Machine-learning estimates, not calculations

| compound | symmetry | case | method | remark | result |
|---|---|---|---|---|---|
| SiC | F-43m | mobile interstitial Zr in charge state 0, 3C | surrogate r2SCAN | - | diffusion barrier 1.89 eV |
| crystalline InGaZnO4, with Ga and Zn ordered in rows | - | nearest-neighbour pair of the Mg-on-Ga substitution and the Ta_In substitutional defect | ML-estimated HSE06 | - | charge-conserving binding energy for Mg_Ga(-1) + Ta_In(+2) → Mg_Ga–Ta_In(+1) 0.69 eV |
| ceria (CeO2) | Fm-3m | Ga_O substitution beside substitutional beryllium on the cerium sublattice | ML-estimated HSE06 | - | binding energy (positive if they attract) (Be_Ce(-2) + Ga_O(+5) → Be_Ce–Ga_O(+3)) 3.79 eV |
| zinc-blende CdTe | - | Ge(Cd) diffusing via V(Cd) in the 0 charge state | ML-HSE06 | - | activation energy for migration 1.88 eV |
| β-Ga2O3 | - | Si at an O site beside Hf replacing a Ga atom | surrogate HSE06 | shallow levels aren't counted | E(+3/+1) − E_VBM 2.09 eV |
| BN | F-43m | mobile interstitial Pt in charge state 0, zinc-blende | ML-r2SCAN | - | long-range migration barrier 1.28 eV |
| cassiterite (SnO2) | - | Li atom at an interstitial site beside Si replacing an O atom | ML-predicted HSE06 | shallow levels aren't counted | transition level above valence band (+1/0) 2.14 eV |
| monoclinic HfO2 | - | interstitial H next to an extra Ni atom between lattice sites | ML-estimated HSE06 | - | Fermi-level-dependent binding energy at the conduction band's bottom 0.05 eV |
| zinc-blende GaAs | - | nearest-neighbor pair of interstitial Li and interstitial F | surrogate HSE06 | - | energy gain upon F_i(-1) + Li_i(+1) → F_i–Li_i(0) 0.55 eV |
| fluorite CaF2 | - | Si_Ca-Li_i pair | ML-HSE06 | - | binding energy of the -3 complex 2.26 eV |
| monoclinic ZrO2 | - | first-neighbour pair formed by an interstitial N atom and a single Li interstitial | ML-estimated HSE06 | shallow levels aren't counted | +4/+3 charge-state transition energy above the VBM 1 eV |
| bixbyite In2O3 | Ia-3 | extra O atom between lattice sites paired with the V_In defect at nearest-neighbour distance | estimated HSE06 | shallow levels aren't counted | thermodynamic charge transition level (-1/-3) from the valence band 2.53 eV |